Surrogate-model predictions for materials that may not exist (not calculations).

| compound | symmetry | case | method | remark | result |
|---|---|---|---|---|---|
| ML α-In₂Se₃ (tetrahedral In down) contacted by Cu(110) | - | - | ML-r²SCAN+rVV10 with HSE06 band edges | this method failed a lab check | Schottky barrier Φ_n 0.17 eV |
| Ru in Co at 800 K | - | - | ML-DFT (r2SCAN) | - | GB segregation free energy -0.23 eV |
| IrGe on H-terminated diamond(001) | - | - | ML-r²SCAN with HSE06 band edges | this method failed a lab check | Schottky barrier Φ_n 4.91 eV |
| CsNa₂P₁₁ | P2₁, No. 4 | P on the Cs site | ML-DD-RSH-CAM | further charges may be stable | ε(+/0) − E_v 0.89 eV |